Approximate values from a learned model for real and hypothetical materials (not calculations)

When the (20-21) surface of Dy2CrIr3 [P63/mmc] is calculated with ML-r2SCAN meta-GGA, the adsorption energy of H by r2SCAN is -1.02 eV.
We ran ML-r²SCAN+rVV10 with HSE06 band edges on a film of cubic ruthenium aluminide (110) on chalcopyrite magnesium germanium arsenide (100) (remark: this method failed a lab check) and found that its electron barrier is 0.89 eV.
When the (201) surface plane of Dy2Te4O11 [#15] is calculated with ML-r2SCAN meta-GGA, the surface energy is 0.52 J/m².
We ran ML-r²SCAN+U on a neutral vacancy on the tin sublattice in ZnTiSn(PO4)3 [#161] (Sn-rich) and found that its defect formation energy is 3.21 eV.
We ran ML-r2SCAN meta-GGA on the (Al_Cr + Cr_Al) defect complex in Sc3CrAl3Si2 [#189] (charge: 0) and found that its energy to exchange two nearby atoms is 0.80 eV.
When a substitutional gallium impurity at the zinc site in ZnSiAsP [#24] (in the growth that favours it most) is calculated with ML-r²SCAN with HSE06 band edges (remark: further charges may be stable), the formation energy with Fermi level in mid gap is 0.31 eV.
When the (110) surface of MgGa2O4 [P4122] is calculated with ML-r2SCAN meta-GGA, the ionization potential is 6.42 eV.
When K12PaO7 [#148] is calculated with ML-HSE06 hybrid DFT, the predicted band gap is 0.00 eV.
We ran ML-r2SCAN meta-GGA on LaTa2N4 [#63] and found that its shear modulus is 146 GPa.
We ran ML-RPBE on the (10-11) surface of CsScTe2 [R-3m] and found that its adsorption energy of O by RPBE is 0.42 eV.
When ScSbS3 [#15] is calculated with ML-HSE06, on the structure from r²SCAN+rVV10, the electronic permittivity in HSE06 is 7.77.
We ran ML-r²SCAN+rVV10 with HSE06 band edges on a film of tetragonal titanium trialuminide (112) on cubic cesium hexachloroplatinate (100) (remark: this method failed a lab check) and found that its electron barrier is 0.99 eV.
We ran ML-r²SCAN+rVV10 on Pt3Sn(111)/single-layer zirconium trisulfide and found that its unrelaxed work of separation is 0.86 J/m².
When monolayer SnSe2 on Pt(110) is calculated with ML-r²SCAN+rVV10 with HSE06 band edges (remark: this method failed a lab check), the electron barrier is 0.12 eV.
We ran ML-r2SCAN meta-GGA on the (101) surface plane of BaCrPdAs2 [#119] and found that its work function is 4.19 eV.
When Sc on InGaP2(001) is calculated with ML-r2SCAN meta-GGA, the interface energy is -3.42 J/m².